These calculated values have been blurred a little, so none is exact.

Density functional theory with approximate r²SCAN puts the segregation energy at the most favorable site for C in Ni at 650 K at -1.0 eV.
The approximate HSE functional places the (2+/1−) CTL below the CBM for the point defect N$_{O}$ in baddeleyite-type hafnium(IV) oxide at about 3.9 eV.
[approximate r²SCAN] The GB segregation free energy for Sc in Ag at 550 K is 0.1 eV.
In this work, the metastable (3+/2+) CTL above the VBM for the (V$_{O}$ + H$_{i}$) complex in rutile (titanium(IV) oxide) (remark: sensitive to the host's soft mode; v_O–H_i(+3) may not be converged) at the approximate HSE level is 3.04 eV.
For interstitial Al (Al$_{i}$) diffusion in orthorhombic yttrium(III) fluoride (Pnma, q=+1), the upper-bound estimate of the three-dimensional migration energy barrier at the approximate r²SCAN level of theory is about 1.13 eV.
Q: What is the approximate r²SCAN binding energy of the complex (Ge$_{C}$[0] + C$_{i}$[1−] -> (Ge$_{C}$-C$_{i}$)[1−], > 0 is attractive) for the (Ge$_{C}$ + C$_{i}$) complex in diamond (carbon)? A: 2.05 eV.
Approximate r²SCAN with HSE06 band edges predicts the hole Schottky barrier for TiC/BeTe(001) (remark: this method failed a lab check: a barrier's change between two contacts on one III–V crystal; this method failed a lab check: a barrier's change between two nitrides or other such compounds on Si or Ge) to be about 0.75 eV.
Q: What is the approximate r²SCAN+rVV10 with HSE06 band edges VBM of MoSSe relative to BiOCl for monolayer BiOCl stacked on monolayer MoSSe (remark: this method failed a lab check: barrier for holes)? A: about 2.7 eV.
Question: For a ScRh$_{3}$(100)/HfH$_{2}$(101) stack, what is the work of separation in approximate r²SCAN+rVV10? Answer: 4.3 J/m².
Applied to interstitial Si (Si$_{i}$) diffusion in bulk 2H-moly disulfide (P6$_{3}$/mmc, q=0), approximate HSE gives the energy barrier for migration within the (0 0 1) plane as about 0.47 eV.
Note that the approximate HSE migration energy (E$_{m}$) parallel to [0 0 1] for interstitial W (W$_{i}$) diffusion in α-quartz germanium(IV) oxide (P3$_{1}$21, q=+2) (remark: r2SCAN's barrier changed by +0.51 eV from the smaller supercell to the larger, so it may not be converged in the cell's size; In r2SCAN a form with the displaced host atom further from the guest, or the host further rearranged, lies up to 0.1 eV below the lowest compact form) is about 1.66 eV.
The entry for a Σ7(123) grain boundary in Cu with vacancies at both the loose and tight sites records the approximate r²SCAN grain boundary segregation energy per defect as about -1.1 eV.
